A fitted model's guesses for possibly hypothetical materials (not simulated directly)

ML-r²SCAN with HSE06's shift run on non-crystalline Ge16In14Te51Zr19 (remark: a learned potential made the glass; this method failed a lab check) finished: predicted E_Tauc = 0.94 eV